Compound  Symmetry  Functional  R at λ = 450 nm [%]
cubic Ba2InIrO6  No. 225  ML-r²SCAN  18.9